Machine-learning estimates, not calculations

Compound & Method & Remark & Interfacial work of separation [J m-2] \\
\hline
Pnma Co2Si(001) on P4/mbm Hf3Ge2(110) & ML-predicted r²SCAN+rVV10 & - & 4.62 \\
Nb3S4(10-10) (P63/m) on top of ErSb(100) (Fm-3m) & ML-predicted r²SCAN+rVV10 & - & 1.25 \\
MoS2(0001) (R3m) on top of GaSb(111)B (F-43m) & ML-predicted r²SCAN+rVV10 & - & 0.23 \\
ZrS3(001) (P21/m) on top of GeTe(110) (Fm-3m) & ML-predicted r²SCAN+rVV10 & - & 0.3 \\
HfW2(100) (Fd-3m) on top of TaAs(001) (I41md) & ML-predicted r²SCAN+rVV10 & - & 4.88 \\
ScSi(001) (Cmcm) on top of Sm2O2S(0001) (P-3m1) & ML-predicted r²SCAN+rVV10 & this method failed a lab check: work of separation & 1.29 \\
ZrRu(100) (Pm-3m) on top of Sm(0001) (P63/mmc) & ML-predicted r²SCAN+rVV10 & - & 4.12 \\
Au(001)/Zr-terminated Zr2SnC(0001) interface & ML-predicted r²SCAN+rVV10 & this method has passed no lab check, and failed one on pairs that react & 4.18 \\
YGe(010) (Cmcm) on top of YOF(01-12) (R-3m) & ML-predicted r²SCAN+rVV10 & this method failed a lab check: work of separation & 1.06 \\
TbMg(100) (Pm-3m) on top of Ta3S2(010) (Aem2) & ML-predicted r²SCAN+rVV10 & - & 2.15 \\
TiAl(110) (P4/mmm) on top of TaIr3(100) (Pm-3m) & ML-predicted r²SCAN+rVV10 & - & 6.56 \\
Im-3m W(111) on P21/m Bi2In4S9(001) & ML-predicted r²SCAN+rVV10 & this method failed a lab check: work of separation & 2.73 \\
SrSn(010) (Cmcm) on top of YbIn(111) (Pm-3m) & ML-predicted r²SCAN+rVV10 & - & 1.24 \\
Te2O5(100) (P21) on top of Sc2O2S(0001) (P63/mmc) & ML-predicted r²SCAN+rVV10 & - & 0.65 \\
Re(0001)/4H-structured SiC(11−20) interface & ML-predicted r²SCAN+rVV10 & this method failed its lab check & 4.03 \\
Al3Sc(111) on SnO(001) (litharge structure) & ML-predicted r²SCAN+rVV10 & this method failed a lab check: a work of adhesion's change between two substrates & 0.75 \\
ZrSi2(021) (Cmcm) on top of TlBr(110) (Pm-3m) & ML-predicted r²SCAN+rVV10 & this method failed a lab check: work of separation & 0.54 \\
Mo5Ge3(110) (I4/mcm) on top of SrO2(001) (I4/mmm) & ML-predicted r²SCAN+rVV10 & this method failed a lab check: work of separation & 2.98 \\
P213 RuSi(100) on Ibam Ba2ZnAs2(010) & ML-predicted r²SCAN+rVV10 & - & 1.81 \\
Ti2GaN(10-11) (P63/mmc) on top of InTe(100) (Fm-3m) & ML-predicted r²SCAN+rVV10 & - & 1.54 \\
Pm-3m TiTc(111) on I4/mmm Bi2O2Te(103) & ML-predicted r²SCAN+rVV10 & this method failed a lab check: work of separation & 3.07 \\
ThO2(110) (Fm-3m) on top of CuInS2(110) (I-42d) & ML-predicted r²SCAN+rVV10 & - & 1.21 \\
Zr3Te(100) (I-4) on top of BaCu2O2(001) (I41/amd) & ML-predicted r²SCAN+rVV10 & this method failed a lab check: work of separation & 2.64 \\
SrHg(110) (Pm-3m) on top of CuScO2(11-20) (P63/mmc) & ML-predicted r²SCAN+rVV10 & this method failed a lab check: work of separation & 1.5 \\
Zr(10-11) (P63/mmc) on top of KLaTe2(01-12) (R-3m) & ML-predicted r²SCAN+rVV10 & this method failed a lab check: work of separation & 1.32 \\
Pnnm In4Te3(010) on C2/m BaBiO3(10-1) & ML-predicted r²SCAN+rVV10 & - & 0.62 \\
CaAg(010) (Cmcm) on top of Cr3C2(001) (Pnma) & ML-predicted r²SCAN+rVV10 & - & 2.12 \\
Ta2C(10-10) (P-3m1) on top of LaCu2(0001) (P6/mmm) & ML-predicted r²SCAN+rVV10 & - & 4 \\
P63/mmc Mg(0001) on R-3m RbLuO2(10-14) & ML-predicted r²SCAN+rVV10 & this method failed a lab check: work of separation & 0.42 \\
TiC(100) (Fm-3m) on top of Rb3AuO(110) (Pm-3m) & ML-predicted r²SCAN+rVV10 & this method failed a lab check: work of separation & 0.36 \\
Pm-3m PdCu3(100) on Pm-3m ErMg(110) & ML-predicted r²SCAN+rVV10 & - & 3.38 \\
WB2(0001) (P63/mmc) on top of ScAl3(111) (Pm-3m) & ML-predicted r²SCAN+rVV10 & - & 4.76 \\